Estimates, from a fitted model

For each compound: ML-estimated volume per atom [Å³/atom]; ML-estimated melting point [K]
LiNb₄O₁₂Y | 11.86 1711
Co₄Na₃P₁₂O₃₆ | 12.27 1055
CrGeRuO₆ | 9.92 1539
GeH₂CCl₂ | 18.78 305
TbSiGe | 19.88 1526
H₂Ru₁₂O₂₅ | 10.13 1506
tetragonal Ta₇BaO₉ [No. 123] | 12.83 2409
ErH14VCl4O8 [P-1] | 11.23 607
monoclinic CrK₂P₂S₇ [No. 12] | 24.8 954
ErCa2VO6 | 13.30 1952
SbTe₂SBr₁₀N₃ | 30.8 423
Ba(VF6)2 [P-1] | 14.30 528
TmRbF₄ | 16.90 1268
Mn₇BH₃C₃O₁₆ | 10.53 1260
hexagonal Cd₀.₉Mg₀.₁ [No. 194] | 21.3 596
Ag2ErF6 | 13.94 905
Zr₆PI₁₂ | 33.0 1173
Li2Cd3Se4 | 24.2 1291
monoclinic W₃Rb₂SO₁₃ [No. 14] | 15.11 1053
PbV₃RbO₉ | 15.91 1077
MoAl₆O₁₂ | 10.28 1845
SnH₅CCl₂.₆₉Br₀.₃₁N₂ | 15.61 456
MnNaNO₃ | 12.59 795
Sr₅Si₂As₆ | 27.8 1593